## Sr3WN4 [Pmn21], Nb on W's site, in the growth that favours it most
ML-r2SCAN with HSE06 band edges results
remark: further charges may be stable
formation energy with Fermi level in mid gap: 0.92 eV

## crystalline NbYC2 on amorphous HfO2
ML-r2SCAN meta-GGA results
remark: a learned potential made the glass; this method failed a lab check
effective work function: 3.91 eV

## Sb2P2S7 [P21/c]
ML-r2SCAN meta-GGA results
remark: without LO-TO splitting
highest zone-center phonon: 607 cm-1

## gallium aluminum chromium oxide Ga2AlCrO6 [R3, No. 146]
ML-r2SCAN+U and HSE06 results
electronic permittivity: 3.94

## intermetallic Hf2ZrIr2Pd3 [Amm2, No. 38]
ML-r2SCAN meta-GGA results
formation energy: -0.91 eV/atom

## K4AlCd3Ga3HgTe12 [P-1], temperature: 300
ML-r2SCAN meta-GGA results
mean lattice thermal conductivity with one isotope of each element at 300 K by the Boltzmann equation in r2SCAN: 0.303 W/(m K)

## Se12H10Br2CdN4S2 [C2/c, No. 15]
ML-r2SCAN+rVV10 results
electron effective mass: 1.56 m_e

## lithium rhodium hydride Li3RhH6 [Pnma, No. 62], neutral Vac_Rh, at the Rh-rich extreme
ML-r2SCAN+rVV10 results
formation energy: 3.08 eV

## Re(0001)/baddeleyite-type HfO2(111)
ML-r2SCAN+rVV10 with HSE06 band edges results
electron barrier: 1.85 eV

## C4H9NO4S [Pc, No. 7], (010) surface
ML-r2SCAN meta-GGA results
ionization potential: 6.30 eV

## TiSi2O6 [C2/c, No. 15], (001) surface, from the bulk band edges
ML-HSE06 hybrid DFT results
ionization potential: 9.60 eV

## 6H-SiC(0001) covered by Zr2Ag
ML-r2SCAN with HSE06 band edges results
remark: this method failed a lab check
electron barrier: 1.01 eV

## silver containing dissolved hydrogen at 450 kelvin
ML-r2SCAN meta-GGA results
free energy of segregation to grain boundaries: -0.01 eV

## β-Al1.5In0.25Ga0.25O3–β-Al1.25Ga0.75O3 heterointerface, coherently strained to (010)-oriented β-Al0.5Ga1.5O3
an ML model of a dielectric-dependent hybrid+SOC results
remark: this method failed a lab check
hole barrier from the first layer into the second: -0.13 eV

## niobium beryllium carbide Nb7Be4C4 [Immm, No. 71], (101) surface
ML-r2SCAN meta-GGA results
work function: 3.94 eV

## β-Al1.5In0.25Ga0.25O3–β-Al0.5In0.25Ga1.25O3 heterointerface, coherently strained to (010)-oriented β-In0.25Ga1.75O3
an ML model of a dielectric-dependent hybrid+SOC results
remark: this method failed a lab check
electron barrier from the first layer into the second: -0.70 eV

## K2NiPd2O6 [C2/m]
ML-r2SCAN+U results
shear modulus: 45.7 GPa

## SrNiBN [P4/nmm, No. 129], neutral Vac_N, at the N-rich extreme
ML-r2SCAN meta-GGA results
formation energy: 3.14 eV

## Pd(001)/LaB6(111)
ML-r2SCAN+rVV10 results
remark: this method failed a lab check
work of separation: 3.21 J/m²

## intermetallic Sc3Pd5 [Cmcm, No. 63], (112) surface
ML-RPBE results
adsorption energy of NH2 by RPBE: -0.80 eV

## PtSb15Al16Te48 [P1]
ML-r2SCAN+rVV10 results
estimated band gap: 0.29 eV

## BaSi6 on InGaAs2(110)
ML-r2SCAN meta-GGA results
interface energy: -0.44 J/m²

## zinc vanadium selenide ZnV2Se4 [Fd-3m, No. 227], zinc–selenium anti-site defect pair, charge: 0
ML-r2SCAN+rVV10 results
energy to exchange two nearby atoms: 4.03 eV

## Fr3Mn2Cl7 [I4/mmm]
ML-r2SCAN+U+rVV10 results
electron effective mass: 0.51 m_e